ML-DFT-PBEsol gives Hf2TiN3 [P-3m1] a room-temperature resistivity of 18.7 μΩ-cm.
ML-DFT-r2SCAN gives BeMgSi [Pnma] a room-temperature resistivity of 43.6 μΩ-cm.
ML-DFT-r2SCAN gives Ti5Cd4C3 [R-3m] a room-temperature resistivity of 15.8 μΩ-cm.
ML-DFT-r2SCAN gives SrIrSi3 [I4mm] a room-temperature resistivity of 29.8 μΩ-cm.
ML-DFT-r2SCAN gives ZrCoGe5 [P4/mmm] a room-temperature resistivity of 32.1 μΩ-cm.
ML-DFT-r2SCAN predicts that AlNi8B3 [Pmn21] has a room-temperature resistivity of 28.1 μΩ-cm.
ML-DFT-r2SCAN gives Hf4InW2 [Cmcm] a room-temperature resistivity of 62 μΩ-cm.
ML-DFT-r2SCAN predicts that Ge2CuGa3 [Cmmm] has a room-temperature resistivity of 16.7 μΩ-cm.
ML-DFT-r2SCAN predicts that HfC [Fm-3m] has a room-temperature resistivity of 13.9 μΩ-cm.
ML-DFT-r2SCAN gives Sr3Ge2P2 [P-42c] a room-temperature resistivity of 77 μΩ-cm.
ML-DFT-r2SCAN gives ScAuGa [P-6m2] a room-temperature resistivity of 27.5 μΩ-cm.
ML-DFT-r2SCAN predicts that KCu2Se2 [I4/mmm] has a room-temperature resistivity of 45.6 μΩ-cm.
ML-DFT-r2SCAN gives Mg5Pd4In4 [I4/m] a room-temperature resistivity of 13.4 μΩ-cm.
ML-DFT-PBEsol predicts that Co5Ni [Amm2] has a room-temperature resistivity of 2.81 μΩ-cm.
ML-DFT-r2SCAN predicts that Hf3NpN4 [P2/m] has a room-temperature resistivity of 33.1 μΩ-cm.
ML-DFT-r2SCAN predicts that Ag3GaIn [P-1] has a room-temperature resistivity of 12.5 μΩ-cm.
ML-DFT-r2SCAN predicts that Ce2Co8Si3Ge7 [P-6m2] has a room-temperature resistivity of 36.8 μΩ-cm.
ML-DFT-r2SCAN gives Nb4CuC3 [P63/mmc] a room-temperature resistivity of 74 μΩ-cm.
ML-DFT-r2SCAN gives CaRhSb4 [Cmcm] a room-temperature resistivity of 60 μΩ-cm.
ML-DFT-r2SCAN predicts that LaCuAl [Pnma] has a room-temperature resistivity of 106 μΩ-cm.
ML-DFT-r2SCAN gives Hg5Pt5Sn2 [C2/m] a room-temperature resistivity of 20.4 μΩ-cm.
ML-DFT-r2SCAN predicts that NiPdGa [P-62m] has a room-temperature resistivity of 15.6 μΩ-cm.
ML-DFT-r2SCAN predicts that ZrSc4SiGe11 [I-43m] has a room-temperature resistivity of 48 μΩ-cm.
ML-DFT-r2SCAN predicts that MoBe2 [P63/mmc] has a room-temperature resistivity of 22.8 μΩ-cm.
ML-DFT-r2SCAN predicts that ZnCuAl2 [Cmcm] has a room-temperature resistivity of 7.1 μΩ-cm.
ML-DFT-PBEsol gives U4CoGe12 [Im-3m] a room-temperature resistivity of 82 μΩ-cm.
ML-DFT-r2SCAN gives Sc2MgZn5 [Amm2] a room-temperature resistivity of 23.8 μΩ-cm.
ML-PBEsol + spin-orbit coupling gives Zr3Nb12SnBi2W2 [P4/nmm] a room-temperature resistivity of 70 μΩ-cm.
ML-DFT-r2SCAN gives Pd7As3 [C2/m] a room-temperature resistivity of 73 μΩ-cm.
ML-DFT-r2SCAN predicts that AuNiSb4 [Cmcm] has a room-temperature resistivity of 27.3 μΩ-cm.
ML-DFT-r2SCAN predicts that Y3As2P [P-3m1] has a room-temperature resistivity of 27.2 μΩ-cm.
ML-DFT-r2SCAN predicts that Zr6Ta2Ir4Ru5 [P4mm] has a room-temperature resistivity of 17.8 μΩ-cm.